Surrogate-model predictions

An interstitial Cu atom adjacent to a substitutional N impurity at the O site (Cu_i–N_O) in polar orthorhombic HfO2 [No. 29] was studied in surrogate DFT-HSE06, where its association energy for N_O^4+ + Cu_i^2+ → (N_O–Cu_i)^6+ (energy cost of separating the pair) equals -1.13 eV.
An interstitial Cu atom adjacent to a substitutional Zr impurity at the Al site (Cu_i–Zr_Al) in corundum (Al2O3) was studied in ML-predicted DFT-HSE06, where its association energy for Zr_Al^0 + Cu_i^+ → (Zr_Al–Cu_i)^+ (energy cost of separating the pair) equals 0.65 eV.